Learned estimates of DFT results for known or invented materials (not first-principles results):

I4/mmm In(001) on Amm2 La4O4Se3(110); ML-r2SCAN+rVV10 (remark: this method failed a lab check); work of separation 0.76 J/m²
RuSi3 on amorphous HfO2; ML-r²SCAN (remark: a learned potential made the glass); unrelaxed work of separation 1.84 J/m²
cubic CrSnSe(1 0 0) surface [#198]; an ML model of the study of adsorption in HSE06+D4 (starting from r2SCAN's structures); adsorption energy of S by HSE06+D4 -0.64 eV
amorphous N66Al34 oxide; ML-r2SCAN with HSE06's shift (remark: a learned potential made the glass; this method failed a lab check); estimated Tauc gap 4.71 eV
tetragonal RhPdAl2 [#123]; ML-r2SCAN, quasi-harmonic to first order; mean linear thermal expansion at 300 K by r2SCAN 10.9 10⁻⁶/K
amorphous Sb64Al23Ta13 oxynitride with 36% N; ML-r²SCAN (remark: a learned potential made the glass); formation energy -1.56 eV/atom
trigonal Ra2Sb [#164]; ML-r2SCAN+D4; bulk modulus 13.8 GPa
monoclinic Cu2Ga2Te3Se [#5]; ML-r2SCAN and r2SCAN+rVV10; static dielectric constant 13.0
rhombohedral Al15WO24 [#155]; ML-r²SCAN; static dielectric constant 10.1
trigonal PdSb5Cu3(10-12) surface [#164]; ML-r²SCAN; surface energy 0.53 J/m²
tetragonal PuB4(3 0 1) surface [#127]; ML-r²SCAN; adsorption energy of NH3 by r2SCAN -1.26 eV
triclinic C3H4ON2S [#2]; ML-r2SCAN+rVV10 and HSE06; electronic permittivity 3.14
Ta4MnFeC2 [P-1], Fe migration by the vacancy mechanism, path: the easiest; ML-r2SCAN on a learned potential's paths; migration barrier 1.85 eV
monoclinic Nb2Se3 (10-1) grown on cubic ScNiSb (110); ML-r2SCAN+rVV10 (remark: this method failed a lab check); work of separation 1.05 J/m²
1L h-BN/Ag (111) interface; ML-r2SCAN+rVV10 with HSE06 band edges (remark: this method failed a lab check); electron barrier 2.67 eV
orthorhombic La3YSi2Ge6 [#25]; ML-r²SCAN; estimated band gap 0.00 eV